Estimates, from a fitted model

# ML-estimated electrical resistivity [μΩ-cm]; ML-estimated Debye temperature [K]; ML-estimated room-temperature thermal conductivity [W m⁻¹ K⁻¹]
Cr2HoGe2 is 131 320 6.2
LaVSi3 is 126 450 4.8
IrEu2Sb3 is 200 190 2.8
Pt3CeGe is 106 210 6.9
La0.51Ce0.49Co2P2 is 127 450 4.6
Ti6C5 [C2/m] is 31.9 860 39
Rh3Al2 is 27.0 430 33
GaHfZr is 82 300 13
IrCa3 [Pnma] is 41.3 220 13
Pt5AlSi is 36.5 290 22
ZrGe is 74 420 16
Pr(ZnGe)2 is 53 300 16
Fe2.94Sn0.3Al0.7 is 84 380 12
Y15Ti35Ni50 is 79 350 12
Tb0.94Y0.06In5Rh is 16.2 250 47
Mn0.6V0.4C is 121 710 17